The following values are all machine-learning estimates of the named functional's results, rather than calculations or measurements. Some random noise has been added.

For La on Si's site next to interstitial Pt in zinc-blende SiGe (F-43m, an ordered alloy), the surrogate HSE association energy (isolated defects minus complex) for neutral pair from neutral constituents is 2.04 eV.
We report the surrogate HSE interstitial-to-cluster binding energy for a vacancy whose nearest neighbours include one Al in diamond-cubic germanium with Ni at an interstitial site attached (remark: all defects neutral) as about 2.5 eV.
With surrogate HSE, the interstitial-to-cluster binding energy for the Li_i defect attached to a complex of one vacancy and two As on adjoining lattice sites in Ge (germanium) (remark: all defects neutral) is 2.06 eV.
The surrogate HSE result for the binding energy E$_b$ (energy cost of separating the pair) for neutral pair from neutral constituents of the Mg-Mo pair (Mg$_\text{Ge}$–Mo$_\text{i}$) in Ge is 2.2 eV.
The overall binding energy that surrogate HSE assigns to a cluster of one N and two S substituted next to a vacancy in diamond cubic Si (remark: all defects neutral) is 7.9 eV.
As for a defect pair of a substitutional Cr dopant and a substitutional H dopant in Ge (germanium), the E$_{b}$ (energy cost of separating the pair) for neutral defects with surrogate HSE comes out at 1.5 eV.
We consider the complex formed by a tungsten interstitial and gallium substituting for germanium in zinc-blende Si0.5Ge0.5 (an ordered alloy), for which the surrogate HSE binding energy (positive if they attract) (between neutral defects) is 1.4 eV.
System: the bromine-arsenic pair (Br_Si–As_Si) in zinc-blende Si0.5Ge0.5 (alloy with ordered site occupancy); functional: surrogate HSE; Eb (isolated defects minus complex) for neutral pair from neutral constituents: 0.5 eV.
The surrogate HSE functional places the complex binding energy for neutral defects (positive = bound) for the N-W pair (N_i–W_Si) in zinc-blende Si0.5Ge0.5 (long-range-ordered alloy) at 2.3 eV.
The incremental interstitial binding energy for C at an interstitial site added to the Ga4V cluster in diamond cubic Si (Fd-3m) (remark: all defects neutral), according to surrogate HSE, is about 4.0 eV.
For a pair made of a substitutional F atom and a Pd interstitial defect in diamond cubic Si, the pairing energy (positive means attraction) for neutral defects expected from surrogate HSE is 2.7 eV.
Going by surrogate HSE, the incremental interstitial binding energy for interstitial H trapped by the vacancy-dopant cluster C4V in diamond-cubic Ge (Fd-3m) (remark: all defects neutral) should be 3.2 eV.
Here the Eb for neutral defects (energy released on pairing) for the strontium–gold complex (Sr_Si–Au_Ge) in zinc blende SiGe (alloy with ordered site occupancy) is given by surrogate HSE as about 1.87 eV.
According to surrogate HSE, the E_bind for neutral pair from neutral constituents (positive means attraction) for Fe on Si's site next to Ga on Si's site in zinc-blende SiGe (F-43m, an ordered alloy) equals about 0.7 eV.
The table lists the surrogate HSE binding energy of the complex (positive = bound) for neutral defects for Pt_i–Ni_i in Ge as 0.6 eV.
Method: surrogate HSE; property: interstitial detachment energy (cost of moving the added interstitial far from the cluster, all species neutral); structure: the Au interstitial trapped by the vacancy-centred SV cluster in diamond-cubic Ge (Fd-3m); value: 3.84 eV.
Method: surrogate HSE; property: pair binding energy for neutral defects (positive means attraction); structure: the Ta_Si–Taᵢ complex in diamond cubic Si; value: about 1.7 eV.
